Surrogate-model predictions

Calculations on Li_C bound to a nearest-neighbour C vacancy [+1] in SiC (P63mc) (4H) with ML-r2SCAN yield a long-range migration barrier of 4.52 eV.